{"compound": "GdMgB5O10", "space_group": "P21/c", "method": "ML-r2SCAN meta-GGA", "predicted band-gap energy [eV]": 4.57}
{"compound": "Pt(001) on a ZrSi₂(001) substrate", "method": "ML-r2SCAN+rVV10", "remark": "this method failed a lab check", "interfacial work of separation [J/m²]": 5.08}
{"compound": "SrO/InAs interface", "method": "ML-r2SCAN with hybrid band edges", "remark": "a learned potential made the glass; this method failed a lab check", "CBO (insulator − the semiconductor) [eV]": 2.41}
{"compound": "amorphous SiO2/HfO2 with an oxide layer of 50% Ho and 50% V", "method": "ML-r2SCAN meta-GGA", "remark": "a learned potential made the glass; this method failed a lab check; the HfO2 is largely crystalline", "ΔVth [V]": -0.197}